Surrogate-model predictions

1. L10 NbIr(101)/zinc-blende BeTe(110): surrogate r²SCAN+rVV10 (remark: this method failed a lab check: work of separation) separation work 1.89 J m⁻²
2. rhombohedral Bi(01-15)/orthorhombic LaAsTe(101): surrogate r²SCAN+rVV10 (remark: this method failed a lab check: work of separation) separation work 0.52 J m⁻²
3. orthorhombic SrRuO3(100)/cubic ScPd3(110): surrogate r²SCAN+rVV10 separation work 2.91 J m⁻²
4. monoclinic Ni3Sn4(001)/bcc Cr(100): surrogate r²SCAN+rVV10 separation work 3.5 J m⁻²
5. Co(0001) in contact with S-terminated Ti2SC(0001) (211 MAX type): surrogate r²SCAN+rVV10 (remark: this method has passed no lab check, and failed one on pairs that react) ideal work of separation (W_sep) 2.09 J m⁻²
6. Pm-3m VIr3(100) on I4/mcm Ir3Si(110): surrogate r²SCAN+rVV10 separation work 7.68 J m⁻²
7. cubic ZrIr3(110)/hexagonal Ta2AlC(0001): surrogate r²SCAN+rVV10 separation work 6.4 J m⁻²
8. P-3m1 Sc2C(0001) on R-3m LiCoO2(0001): surrogate r²SCAN+rVV10 (remark: this method failed a lab check: work of separation) separation work 0.84 J m⁻²
9. orthorhombic IrSi(101)/tetragonal AuI(001): surrogate r²SCAN+rVV10 (remark: this method failed a lab check: work of separation) separation work 0.4 J m⁻²
10. cubic Xe(111)/rhombohedral RbSmS2(0001): surrogate r²SCAN+rVV10 separation work 0.12 J m⁻²
11. P63/mmc WSe2(0001) on Cmcm CsCuO(110): surrogate r²SCAN+rVV10 separation work 0.27 J m⁻²
12. hexagonal BeO(10-10)/tetragonal Cs2HgO2(001): surrogate r²SCAN+rVV10 separation work 0.42 J m⁻²